1. Bi deposited on AlN(0001): ML-r2SCAN with HSE06 band edges (remark: this method failed a lab check) electron barrier 2.0 eV
2. TiSi on AlN(000-1): ML-r2SCAN with HSE06 band edges (remark: this method failed a lab check) electron barrier 2.2 eV